Calculated results with some random noise added

When a nearest-neighbor pair of zirconium at a hafnium site and a calcium atom occupying a hafnium site in monoclinic HfO2 is calculated with approximate HSE06, the complex binding energy, Ca_Hf(-2) + Zr_Hf(0) → Ca_Hf–Zr_Hf(-2) is 0.11 eV.